| formula | symmetry | theory | E<sub>coh</sub> (SOC) [eV/atom] |
|---|---|---|---|
| thallium lithium zirconium selenide (TlLiZrSe<sub>3</sub>) | P2<sub>1</sub>/m, No. 11 | ML-r2SCAN+rVV10 | 4.12 |
| Hf9InAl2 | P4/mmm | ML-r²SCAN | 5.52 |
| rubidium actinium scandium telluride (Rb<sub>3</sub>Ac<sub>2</sub>ScTe<sub>6</sub>) | C2/m, No. 12 | ML-r2SCAN+rVV10 | 3.91 |
| InNi<sub>2</sub>GeRh<sub>4</sub> | I4/mcm, No. 140 | ML-r²SCAN | 4.77 |
| vanadium ruthenium arsenide (VRuAs<sub>2</sub>) | Pmmn, No. 59 | ML-r²SCAN | 4.54 |
| Sc<sub>8</sub>BiSn<sub>5</sub> intermetallic | P-62m, No. 189 | ML-r²SCAN | 4.24 |
| Zn15In2Si6Ag2Ir4 | R-3m | ML-r²SCAN | 3.11 |
| ordered RbBr<sub>0.2</sub>Cl<sub>0.8</sub> | C2/m, No. 12 | ML-r2SCAN+rVV10 | 3.28 |
| potassium cobalt rhodium selenide (K<sub>3</sub>CoRh<sub>2</sub>Se<sub>6</sub>) | C2/m, No. 12 | ML-r2SCAN+rVV10 | 3.68 |
| Hf3SnC | Cmcm | ML-r²SCAN | 6.51 |
| ordered Al<sub>1.5</sub>Ga<sub>1.5</sub>Pt | P2<sub>1</sub>/m, No. 11 | ML-r²SCAN | 4.25 |
| thallium iridium yttrium sulfide (Tl<sub>2</sub>IrY<sub>2</sub>S<sub>6</sub>) | P-1, No. 2 | ML-r²SCAN | 4.45 |
| BiSbCl<sub>6</sub> | P1, No. 1 | ML-r2SCAN+rVV10 | 2.58 |
| Ca<sub>2</sub>Rh<sub>4</sub>PAs<sub>3</sub> | P-4m2, No. 115 | ML-r²SCAN | 4.61 |
| (H3O)4PtHfF12 | P-1 | ML-r2SCAN+rVV10 | 3.96 |
| La<sub>5</sub>Zn<sub>2</sub>Pt intermetallic | I4/mcm, No. 140 | ML-r²SCAN | 3.90 |